* ordered YIn$_{0.125}$Al$_{0.875}$O$_3$ (P$\bar{1}$, No. 2): ML-r2SCAN0 formation energy per atom -3.58 eV per atom
* CsK$_2$Cu$_3$As$_2$ (P2$_1$/m, No. 11): ML-DFT-r2SCAN formation energy per atom -0.39 eV per atom
* Pd$_3$V$_2$ (C2/m, No. 12): ML-DFT-r2SCAN formation energy per atom -0.26 eV per atom
* LaIr$_3$B (P$\bar{6}$m2, No. 187): ML-DFT-r2SCAN formation energy per atom -0.65 eV per atom
* Ba$_3$Mg$_2$Ca$_4$ (I$\bar{4}$3m, No. 217): ML-DFT-r2SCAN formation energy per atom 0.02 eV per atom
* ordered Ba$_{1.5}$Ca$_{0.5}$ScBiS$_5$ (I$\bar{4}$, No. 82): ML-DFT-r2SCAN formation energy per atom -1.80 eV per atom
* NiRhPdGa (F$\bar{4}$3m, No. 216): ML-DFT-r2SCAN formation energy per atom -0.35 eV per atom
* Y$_2$RhCu$_2$ (C2/m, No. 12): ML-DFT-r2SCAN formation energy per atom -0.44 eV per atom
* YNiB4 (I4/mmm): ML-DFT-r2SCAN formation energy per atom -0.61 eV per atom
* K$_{10}$Co$_3$Ni$_2$Sb$_3$P$_4$ (C2/c, No. 15): ML-r2SCAN+rVV10 formation energy per atom -0.43 eV per atom
* ordered Rb$_{0.5}$K$_{0.375}$Na$_{0.125}$Br (R$\bar{3}$m, No. 166): ML-r2SCAN+rVV10 formation energy per atom -1.96 eV per atom
* GaOF (P4$_1$2$_1$2, No. 92): ML-r2SCAN+U formation energy per atom -2.46 eV per atom